Estimates for ideal, clean interfaces

crystal, theory, remark, interfacial work of separation [J m-2]
NbN(10-11) [P-6m2]/CuGaS₂(101) [I-42d] stack, ML-predicted r2SCAN+rVV10, this method failed a lab check: work of separation, 2.28
PtSi(011) [Pnma]/Gd₂BiO₂(101) [I4/mmm] stack, ML-predicted r2SCAN+rVV10, -, 1.53
MoC(10-11) [P-6m2]/MgNb₂O₆(100) [Pbcn] stack, ML-predicted r2SCAN+rVV10, this method failed a lab check: work of separation, 1.47
ZrRu(111) [Pm-3m]/YGa₂(0001) [P6/mmm] stack, ML-predicted r2SCAN+rVV10, -, 3.69
C2/m CuAl(11-2) on P63/mmc MoSe2(0001), ML-predicted r2SCAN+rVV10, this method failed a lab check: work of separation, 0.7
PrCd(111) [Pm-3m]/Al₂O₃(0001) [R-3c] stack, ML-predicted r2SCAN+rVV10, this method failed a lab check: work of separation, 2
Nb₃B₂(110) [P4/mbm]/ZrGe(110) [Pnma] stack, ML-predicted r2SCAN+rVV10, -, 3.31
I4/mmm Pt2Si(101) on R-3 CrI3(0001), ML-predicted r2SCAN+rVV10, this method failed a lab check: work of separation, 0.89